Surrogate-model predictions

ML-estimated HSE06 gives lanthanum in place of one carbon atom paired with titanium in place of one silicon atom in 4H-SiC [P63mc] (remark: shallow levels aren't counted) a ε(+1/0) above the valence band maximum of 1.61 eV.